NaICl (I4/mmm) by ML-r2SCAN+rVV10 -> electron effective mass 0.69 m_e
TiNi2PtO6 (C2), T/K = 300 by ML-r2SCAN+U -> isotopically pure lattice thermal conductivity 13.6 W/(m K)
InGaS3 (10-10) (P6_1) by ML-r2SCAN+rVV10 -> ionization potential 6.24 eV
Ti25Sn9Pt6C5 (Cmmm) by ML-r²SCAN -> plasma energy in r2SCAN 1.74 eV
P21/c Ag2SiS3(10-1) on R-3 MgTiO3(0001) by ML-r2SCAN+rVV10 with HSE06 band edges -> valence offset (film less substrate) 1.40 eV
Ti3TaN2 (Cmcm), (120) surface by ML-r²SCAN -> adsorption energy of OH by r2SCAN -2.78 eV
In0.1875Al0.8125As0.625P0.375/Si0.34375Ge0.625Sn0.03125 on Si0.75Ge0.25(110) by ML-HSE06 + SOC (remark: this method failed a lab check) -> electron barrier from the first layer into the second 0.08 eV
uranyl sulfate (UO2(SO4)) (P2_1/c), (10-1) surface, from the bulk band edges by ML-HSE06 -> ionization potential 9.64 eV
amorphous Si63Mg37 oxynitride with 11% N by an ML model of a learned potential -> density 2.58 g/cm³
SiGe(110)–MoPt2Si3 interface by ML-r2SCAN with HSE06 band edges (remark: this method failed a lab check) -> electron barrier 0.84 eV
Cu2MoO3 (I4/mmm) by ML-r²SCAN -> formation energy -1.16 eV/atom
Gd7YO12 (I2_12_12_1), Gd_Y–Y_Gd double antisite, charge: 0 by ML-r²SCAN -> energy to exchange two nearby atoms -0.03 eV